Machine-learning estimates, not calculations

[surrogate r2SCAN] SiC (space group P63mc), W migration by the interstitial mechanism, 4H, charge +1: long-range migration barrier = 2.51 eV
[ML-predicted r2SCAN] SiGe, interstitial Co atoms with charge +1, ordered zinc-blende: migration enthalpy = 0.59 eV
[ML-predicted r2SCAN] BN (space group F-43m), Y migration by the vacancy mechanism, zinc-blende, on B's site, paired with a vacancy of B, charge -3: hopping barrier for long-range diffusion = 3.75 eV
[ML-predicted r2SCAN] zinc-blende GaSb, Pd interstitial in charge state 0: migration barrier = 0.37 eV